Neural-network predictions for materials that may not exist (not simulated directly):

According to ML-HSE, N_Se in tetragonal CuMg2GaSe4 (I-42m) (remark: further charges may be stable) has a transition level above valence band (0/-1) of 0.59 eV. At the ML-r²SCAN+rVV10 level, amorphous Sr82Sc18 oxynitride with 8% N (remark: a learned potential made the glass) shows a density of 4.34 g/cm³. According to ML-r²SCAN+U+rVV10, monoclinic ScC2O4·2H2O (31-1) (C2/c) (from the bulk band edges) has an ionization energy of 7.21 eV. At the ML-DD-RSH-CAM level, Li_Zn in monoclinic zinc pyrophosphate (C2/m) (remark: further charges may be stable) shows a transition level above valence band (0/-1) of 2.17 eV. According to ML-r²SCAN+rVV10, gold (001) deposited on CrB-structured niobium monoboride (010) (remark: this method failed a lab check) has a work of separation of 3.71 J/m². At the ML-r²SCAN level, hexagonal Rh6FeSb2 (21-30) (P-62m) shows a surface energy of 1.61 J/m². According to ML-r²SCAN+rVV10, the yttrium (0001)/single-layer platinum ditelluride junction has a unrelaxed work of separation of 2.14 J/m². According to ML-r²SCAN, Rh3Fe deposited on a-ZrO2 (remark: a learned potential made the glass) has a unrelaxed work of separation of 1.79 J/m². At the ML-r²SCAN level, rhombohedral Cu3Co3S8 (R-3m) shows a shear modulus of 42.1 GPa. At the ML-r²SCAN with hybrid band edges level, the single-layer molybdenum disulfide–a-Lu0.8Hf0.2O1.6 interface (remark: a learned potential made the glass; this method failed a lab check) shows an electron barrier of 3.18 eV. According to ML-HSE06+SOC, an In0.3125Al0.6875As/Zn0.8125Cd0.1875Se heterostructure on a (110) Ge substrate (remark: this method failed a lab check) has a hole barrier from the first layer into the second of 0.73 eV. At the ML-r²SCAN level, orthorhombic Ge21Mo8P40Rh3 (Immm) shows a shear modulus of 69 GPa. According to ML-GGA-PBEsol, rhombohedral Ho2Rh3Ge (01-12) (R-3m) has a work function of 3.86 eV. According to ML-r²SCAN+rVV10, potassium (110) deposited on Mo-terminated cubic perovskite-structured strontium molybdate(IV) (001) (remark: this method failed a lab check) has a work of separation of 1.04 J/m². At the ML-r²SCAN+rVV10 level, TiNbS4 (2L) (remark: this method failed a lab check) shows a work of separation of 0.349 J/m². At the ML-r²SCAN level, orthorhombic KNa9Fe2O8 (010) (Pnma) shows an ionization energy of 2.56 eV. According to ML-r²SCAN, glassy 50.3SiO2-40.4MgO-9.3Y2O3 (mol%) (remark: a learned potential made the glass) has a formation energy of -3.10 eV/atom. According to ML-r²SCAN, monoclinic Mo4W3 (Cm) has a shear modulus of 143 GPa. At the ML-r²SCAN level, orthorhombic RaAl4O7 (Pnma) (remark: without LO-TO splitting) shows a highest zone-center phonon of 981 cm⁻¹. According to ML-r²SCAN, tetragonal Al3Zn3Ag26 (P4mm) has a plasma frequency of 6.86 eV. At the ML-r²SCAN level, a neutral V vacancy in Tl2V2Cr2Se9 (P2) (V-rich) shows a formation energy of 4.10 eV. According to ML-r²SCAN+rVV10, a film of cubic gallium arsenide (110) on orthorhombic rhodium(III) oxide (001) (remark: this method failed a lab check) has a work of separation of 1.80 J/m². According to ML-r²SCAN+rVV10, the (001) surface of CsCl3As3 (Pnma) has an ionization energy of 5.22 eV. At the ML model of a dielectric-dependent hybrid+SOC level, a lead titanate/PbHf0.25Ti0.75O3 heterostructure on a (001) KNbO3 substrate (remark: this method failed a lab check) shows a hole barrier from the first layer into the second of 0.11 eV.